Estimated by a model fitted to DFT

Task: estimate the surrogate r2SCAN+rVV10 result for rhombohedral Ni$_3$C(01$\bar{1}$2)/bcc W(110).
Answer: work of separation 5.23 J/m²

Q: What does surrogate r2SCAN+rVV10 give for Fm-3m Pb(100) on P43212 SiO2(001) (remark: this method failed a lab check: work of separation)?
A: The work of separation is 1.28 J/m².

Task: estimate the surrogate r2SCAN+rVV10 result for bcc Ta(110)/orthorhombic Cu$_3$Sn(100).
Answer: work of separation 3.64 J/m²

Task: estimate the surrogate r2SCAN+rVV10 result for L12 VIr$_3$(100)/tetragonal Sr$_2$Nb$_5$O$_9$(001).
Answer: work of separation 2.19 J/m²

Q: What does surrogate r2SCAN+rVV10 give for Fm-3m Cu(111) on Pm-3m ErMg(111)?
A: The work of separation is 2.74 J/m².

Q: What does surrogate r2SCAN+rVV10 give for fluorite ThO$_2$(110)/cubic CsHgF$_3$(110)?
A: The work of separation is 1.06 J/m².

Task: estimate the surrogate r2SCAN+rVV10 result for Pm-3m SrMg(110) on C2/m NbTe2(20-1).
Answer: work of separation 1.41 J/m²

Q: What does surrogate r2SCAN+rVV10 give for hexagonal Hf(0001)/hexagonal BeO(0001)A (remark: this method failed a lab check: work of separation)?
A: The work of separation is 2.22 J/m².

Task: estimate the surrogate r2SCAN+rVV10 result for CsCl-type NdHg(111)/cubic HfC(100).
Answer: work of separation 1.68 J/m²

Task: estimate the surrogate r2SCAN+rVV10 result for P-3m1 Ta2C(01-11) on I4/mmm Y2BiO2(101).
Answer: work of separation 1.62 J/m²

Task: estimate the surrogate r2SCAN+rVV10 result for C40 TaGe$_2$(0001)/hexagonal Hf$_3$Al$_3$C$_5$(0001).
Answer: work of separation 2.94 J/m²

Q: What does surrogate r2SCAN+rVV10 give for orthorhombic MgB$_4$(001)/PbFCl-type BaHCl(001)?
A: The work of separation is 0.62 J/m².